{"formula": "Al1 Mn1 Pt1", "sg": "P63/mmc", "case": "(0001) face", "xc": "ML-DFT-r2SCAN", "ΔE_O* (r2SCAN) [eV]": -0.58}
{"formula": "As1 Au6 Cd2 Pd3 Sr1", "sg": "R-3m", "case": "(0001) face", "xc": "ML-RPBE", "ΔE_OH* (RPBE) [eV]": -0.13}
{"formula": "B1 Mn11 Sc1", "sg": "C2", "case": "(100) face", "xc": "an ML model of the study of adsorption in HSE06+D4 (starting from r²SCAN's structures)", "O adsorption energy (HSE06+D4) [eV]": -2.17}
{"formula": "In5 Pt1 Sc3 Te5 Zr6", "sg": "P-3m1", "case": "(01-12) face", "xc": "an ML model of the study of adsorption in HSE06 (starting from r²SCAN+rVV10's structures)", "DFT-HSE06 adsorption energy of atomic hydrogen [eV]": -0.81}
{"formula": "Mn1 Ni1 O4 Ti1", "sg": "P4322", "case": "(102) face", "xc": "ML-RPBE", "DFT (RPBE) adsorption energy for H* [eV]": -0.30}
{"formula": "CsNaIn2O4", "sg": "R-3m", "case": "(11-20) surface", "xc": "ML-RPBE", "DFT (RPBE) adsorption energy for H* [eV]": -0.26}
{"formula": "Y2RhGa8", "sg": "P4/mmm", "case": "(001) surface", "xc": "an ML model of the study of adsorption in HSE06+D4 (starting from r²SCAN's structures)", "E_ads of CO (HSE06+D4) [eV]": -1.20}
{"formula": "As6 Be1 Cd2 Ge3", "sg": "Fdd2", "case": "(100) face", "xc": "an ML model of the study of adsorption in HSE06+D4 (starting from r²SCAN's structures)", "H adsorption energy (HSE06+D4) [eV]": -0.12}
{"formula": "Ba2 In1 O6 U1", "sg": "I4/m", "case": "(310) face", "xc": "an ML model of the study of adsorption in HSE06 (starting from r²SCAN's structures)", "OH adsorption energy (HSE06) [eV]": -0.39}
{"formula": "Ag1 La1 S5 Si2 Te1", "sg": "R3m", "case": "(10-11) face", "xc": "ML-DFT-r2SCAN", "ΔE_N* (r2SCAN) [eV]": 0.94}
{"formula": "Ni2HfNb", "sg": "Pm", "case": "(10-1) surface", "xc": "ML-RPBE", "DFT (RPBE) adsorption energy for O* [eV]": -2.10}
{"formula": "YFeNiZn", "sg": "P4/nmm", "case": "(100) surface", "xc": "ML-RPBE", "DFT (RPBE) adsorption energy for H* [eV]": -0.67}
{"formula": "Co1 O3 Ti1", "sg": "Pnma", "case": "(001) face", "xc": "ML-RPBE", "DFT (RPBE) adsorption energy for O* [eV]": 2.04}
{"formula": "Ge4 Ru2 Y3", "sg": "R3", "case": "(02-21) face", "xc": "ML-RPBE", "ΔE_CH3* (RPBE) [eV]": 0.36}
{"formula": "Ba2CrGe6", "sg": "Fm-3m", "case": "(100) surface", "xc": "ML-DFT-r2SCAN", "ΔE_F* (r2SCAN) [eV]": -1.91}
{"formula": "As1 In2 N1", "sg": "I-42d", "case": "(001) face", "xc": "ML-RPBE", "DFT (RPBE) adsorption energy for O* [eV]": 0.95}